Compound & Theory & Potential step due to the interface dipole [eV] \\
\hline
cubic HfO$_2$ (110) covered by monoclinic Hf$_2$Te (100) & ML-r²SCAN+rVV10 & 1.89 \\
cubic RbF (100) covered by cubic BaF$_2$ (111) & ML-r²SCAN+rVV10 & 1.06 \\
monoclinic Y$_2$SiO$_5$ (11-1) covered by trigonal PtSe$_2$ (0001) & ML-r²SCAN+rVV10 & 0.20 \\
tetragonal SrHCl (001) covered by cubic RbCaF$_3$ (100) & ML-r²SCAN+rVV10 & -1.20 \\
cubic GaAs (110) covered by orthorhombic Ca$_2$Ga$_2$O$_5$ (110) & ML-r²SCAN+rVV10 & -1.45 \\
cubic GaAs (100) covered by hexagonal WC (11-20), fit 2 & ML-r²SCAN+rVV10 & -0.42 \\
Fm-3m Li2Se(111) on Cmc21 ZrGeTe4(010) & ML-r²SCAN+rVV10 & -0.40 \\
tetragonal CaHCl (001) covered by SnSe (100) [Pnma] & ML-r²SCAN+rVV10 & 0.07 \\